{"formula": "NPd on amorphous Al2O3, with 4.5 O/nm² at the interface", "xc": "ML-r2SCAN", "remark": "a learned potential made the glass", "rigid work of separation [J/m2]": 2.23}
{"formula": "Ba3Al on amorphous Al2O3 with 7 O/nm² between them", "xc": "ML-r2SCAN", "remark": "a learned potential made the glass", "rigid work of separation [J/m2]": 2.32}
{"formula": "crystalline Ru3NbC4 on amorphous HfO2, with 2 O/nm² at the interface", "xc": "ML-r2SCAN", "remark": "a learned potential made the glass", "rigid work of separation [J/m2]": 2.83}
{"formula": "GaNi on amorphous HfO2, with 7 O/nm² at the interface", "xc": "ML-r2SCAN", "remark": "a learned potential made the glass", "rigid work of separation [J/m2]": 3.08}